Surrogate-model predictions

Pnma Co2Si(100) on Fm-3m ZrN(100); ML-r²SCAN+rVV10; work of separation: 4.15 J/m²
Mo(110)/V-terminated V3Si(111); ML-r²SCAN+rVV10 (remark: this method has passed no lab check, and failed one on pairs that react); work of separation: 4.84 J/m²
cubic TbZn(110)/tetragonal Mo3B2(201) interface; ML-r²SCAN+rVV10; work of separation: 3.57 J/m²
trigonal CaSb2O6(10-12)/cubic SrTe(100) interface; ML-r²SCAN+rVV10; work of separation: 0.78 J/m²